Surrogate-model predictions

Crystal & Theory & Remark & Result \\
\hline
cubic SiGe(110) with an orthorhombic LaInO$_3$(100) overlayer & surrogate r2SCAN+rVV10 & - & work of interfacial separation 1.9 J m⁻² \\
orthorhombic FeAl$_3$Si$_2$(110) with a rock-salt InTe(110) overlayer & surrogate r2SCAN+rVV10 & - & work of interfacial separation 1.2 J m⁻² \\
C2/m TaSb2(001) on P63/mmc Ru(0001) & surrogate r2SCAN+rVV10 & - & work of interfacial separation 4.1 J m⁻² \\
orthorhombic ScGe$_2$(021) with a tetragonal NbP(101) overlayer & surrogate r2SCAN+rVV10 & - & work of interfacial separation 2.6 J m⁻² \\
tetragonal BaWO$_4$(101) with an orthorhombic IrSi(011) overlayer & surrogate r2SCAN+rVV10 & this method failed a lab check: work of separation & work of interfacial separation 0.8 J m⁻² \\
fcc Rh(110) with a B2 ErMg(110) overlayer & surrogate r2SCAN+rVV10 & - & work of interfacial separation 4.7 J m⁻² \\
cubic NiAl(110) with a delafossite PtCoO$_2$(01$\bar{1}$2) overlayer & surrogate r2SCAN+rVV10 & - & work of interfacial separation 2.7 J m⁻² \\
Fm-3m SrO(100) on P4/mmm K2PdCl4(001) & surrogate r2SCAN+rVV10 & - & work of interfacial separation 0.5 J m⁻² \\
tetragonal Pd$_4$Se(100) with a L12 CuAu$_3$(110) overlayer & surrogate r2SCAN+rVV10 & - & work of interfacial separation 3.1 J m⁻² \\
hexagonal PdTe(10$\bar{1}$0) with a fcc Rh(111) overlayer & surrogate r2SCAN+rVV10 & - & work of interfacial separation 2.4 J m⁻² \\
Pm-3m NbIr3(100) on Pm-3m ErMg(110) & surrogate r2SCAN+rVV10 & - & work of interfacial separation 4.6 J m⁻² \\
Au(111) on a Sb$_2$O$_3$(100) (valentinite type) substrate & surrogate r2SCAN+rVV10 & this method failed a lab check: a work of adhesion's change between two substrates & work of separation (WoS) 0.6 J m⁻² \\
hexagonal LaZn$_5$(0001) with a hexagonal LaGa$_2$(0001) overlayer & surrogate r2SCAN+rVV10 & - & work of interfacial separation 2.4 J m⁻² \\
hexagonal Ru(0001) with an orthorhombic Nb$_2$C(100) overlayer & surrogate r2SCAN+rVV10 & - & work of interfacial separation 3.9 J m⁻² \\
Pnma TiB(210) on F-43m InP(110) & surrogate r2SCAN+rVV10 & this method failed a lab check: work of separation & work of interfacial separation 2 J m⁻² \\
cubic TbHg(100) with a rock-salt TbAs(100) overlayer & surrogate r2SCAN+rVV10 & - & work of interfacial separation 2 J m⁻² \\